Rough figures, taken from calculations and perturbed at random.

If approximate HSE06 hybrid DFT is used for a carbon–beryllium defect pair (CN–BeB) in hexagonal boron nitride, the resulting (−/0) charge transition level above the VBM is 2.2 eV.
Modelling Ca on Al's site next to a vacancy of Al in α-Al2O3 (R-3c) (remark: Ca_Al–v_Al can rearrange into a lower defect) with approximate HSE06 hybrid DFT, one finds that the (3−/2−) charge transition level below the CBM is about 5.6 eV.
Note on H as an interstitial at the interface of In0.25Ga0.75N on GaN(0001) (2.85×10¹⁴ per cm²): E(interstitial at interface) − E(main interface site) with approximate HSE06 hybrid DFT is 0.04 eV.
Density functional theory with approximate r2SCAN+rVV10 with HSE06 band edges puts the conduction band offset (antimonene relative to InSe) for antimonene on InSe at 0.6 eV.
With approximate r2SCAN meta-GGA, the E_seg (relative to bulk GaN) for Cd in place of Ga or In at the interface of In0.25Ga0.75N on GaN(0001) (2.85×10¹⁴ per cm²) (remark: a nearly equal site gives another shift) is -0.20 eV.
We report the approximate r2SCAN (VASP, relaxed) dopant segregation energy referenced to the bulk for the B impurity occupying Si site 4 in atomic plane 2 of an amorphous Ni₀.₅₀(Si,Ge)0.50 contact to Si₀.₅Ge₀.₅ (sample 4, neighbouring atoms: 1 Ni, 2 Ge and 2 Si) as 0.1 eV.
For the E_bind for neutral pair from neutral constituents (positive = bound) for N on O's site next to Si on Hf's site in HfO2 (Pca21), the approximate HSE06 hybrid DFT value is 0.81 eV.
For a PbHf₀.₂₅Ti₀.₇₅O₃/KTa₀.₂₅Sb₀.₇₅O₃ heterostructure, (001) orientation, at the in-plane lattice constant of PbHf₀.₂₅Ti₀.₇₅O₃ (remark: this method failed a lab check: barrier for electrons), the conduction band offset (KTa₀.₂₅Sb₀.₇₅O₃ relative to PbHf₀.₂₅Ti₀.₇₅O₃) expected from approximate dielectric-dependent hybrid+SOC is about -0.9 eV.
This section concerns Mn in place of Al or Ga at the interface of AlAs on GaAs(001) (1.56×10¹⁴ per cm²), whose site-energy difference ΔE (AlAs interior − GaAs interior) in approximate r2SCAN meta-GGA is 0.17 eV.
This section concerns a nitrogen–fluorine defect pair (NO–FO) in rutile germanium dioxide, whose (0/+) charge transition level above the VBM in approximate r2SCAN meta-GGA is 1.16 eV.
The approximate r2SCAN+rVV10 with HSE06 band edges electron injection barrier for Ni(111) on CuAlO2(01−12) (delafossite structure) is 1.45 eV.
